Values estimated by a neural network for known or invented materials (not simulated directly)

compound, symmetry, functional, elastic constant (C44) [GPa]
ZnAuNiZr, "F-43m, no. 216", ML-r2SCAN meta-GGA, 34.3
Na2SbAsSe4, "C2, no. 5", ML-r2SCAN meta-GGA, 15.3
MnNi2GaN, P4/mmm, ML-r2SCAN meta-GGA, 57.5
RhZrCa, "P4/nmm, no. 129", ML-r2SCAN meta-GGA, 10.5
HgCu10GaAl2La2, "P-3m1, no. 164", ML-r2SCAN meta-GGA, 26.0
ZnRuMg4La2, "Amm2, no. 38", ML-r2SCAN meta-GGA, 20.2
HfFe2SrO6, "R3, no. 146", ML-r2SCAN meta-GGA, 70.5
Bi2As3P3, "Pccm, no. 49", ML-r2SCAN meta-GGA, 23.4
Na2CaAuN, P4/mmm, ML-r2SCAN+rVV10, 22.3
Sc3Ga16Pt3Rh6, Pmmm, ML-r2SCAN meta-GGA, 55.2
Zn4Ba5La, "P4/mmm, no. 123", ML-r2SCAN meta-GGA, 15.4
Ca6P2Se3S, "C2/m, no. 12", ML-r2SCAN+rVV10, 42.5
MgNiO2, "Cmme, no. 67", ML-r2SCAN meta-GGA, 124.4
Au16Pd2Ag3Co, "Cmce, no. 64", ML-r2SCAN meta-GGA, 33.8
Ti4AuGa3, I4/mcm, ML-r2SCAN meta-GGA, 66.1
Lu2Zn2O5, I-42d, ML-r2SCAN meta-GGA, 51.5
Ga2PtIrLa, "P4/nmm, no. 129", ML-r2SCAN meta-GGA, 40.3
GaSn3Sr4, "Pmm2, no. 25", ML-r2SCAN meta-GGA, 21.8
Se14H20N2O10, "P-1, no. 2", ML-r2SCAN+rVV10, 9.9
La4GeSb2Se, "P2/m, no. 10", ML-r2SCAN+rVV10, 50.4
KSn2P3O12, "R-3c, no. 167", ML-r2SCAN meta-GGA, 62.9
ZnCuRhMn, "F-43m, no. 216", ML-r2SCAN meta-GGA, 105.8
Sn2AlY, "P4/mmm, no. 123", ML-r2SCAN meta-GGA, 31.6
Ag4SeO5, "I4/m, no. 87", ML-r2SCAN meta-GGA, 23.3